This document contains no calculations or measurements, only machine-learned estimates of what each named method would give. Some random noise has been added.

Density functional theory with ML-estimated HSE06 hybrid DFT puts the association energy (neutral defects, energy released on pairing) for a $\mathrm{Pt_{Mo}}$-$\mathrm{Mo_{i}}$ pair in 2H-MoS$_{2}$ at 1.6 eV.
The value we adopt for the ML-estimated HSE06 hybrid DFT complex binding energy (energy cost of separating the pair) for neutral defects of the Sc$_{i}$–S$_{O}$ complex in hexagonal La$_2$O$_3$ is about 0.4 eV.
The binding energy (drop in energy from two distant neutral defects to one neutral pair) obtained with ML-estimated HSE06 hybrid DFT for a pair of adjacent defects in single-layer WS2 comprising the nitrogen-on-S substitution and tellurium on the S sublattice is 1.3 eV.
If ML-estimated HSE06 hybrid DFT is used for a complex of Si at the Ti position and Zr at the Ti position in anatase TiO2, the resulting association energy for neutral pair from neutral constituents (energy released on pairing) is 0.59 eV.
Modelling the Pt_C-N_i complex in cubic diamond (carbon) with ML-estimated HSE06 hybrid DFT, one finds that the binding energy (neutral pair from neutral constituents, energy cost of separating the pair) is 2.82 eV.
If you need the binding energy of the complex for neutral defects (positive if bound) for Cl on Te's site next to interstitial Zn in ZnTe (F-43m), ML-estimated HSE06 hybrid DFT gives about 0.6 eV.
For Na on Zr's site next to Sr on Zr's site in monoclinic ZrO2 (P21/c), the ML-estimated HSE06 hybrid DFT binding energy (positive if they attract) (between neutral defects) is -0.23 eV.
The short answer is that the ML-estimated HSE06 hybrid DFT binding energy (positive if they attract) (between neutral defects) for interstitial B next to interstitial Co in cubic Sc2O3 (Ia-3) is 1.95 eV.
With the ML-estimated HSE06 hybrid DFT functional, the binding energy (neutral defects, > 0 is attractive) for Br on O's site next to Sr on Al's site in theta-Al2O3 (C2/m) works out to 4.93 eV.
The ML-estimated HSE06 hybrid DFT data give the E_bind (energy released on pairing) for neutral defects for a selenium-on-phosphorus substitution neighboring a ruthenium interstitial in gallium phosphide as about 0.6 eV.
Checked the ML-estimated HSE06 hybrid DFT binding energy (drop in energy from two distant neutral defects to one neutral pair) for a complex of substitutional tantalum on the Te site and an adsorbed zirconium atom at nearest-neighbour separation in single-layer MoTe2 and got 1.6 eV.
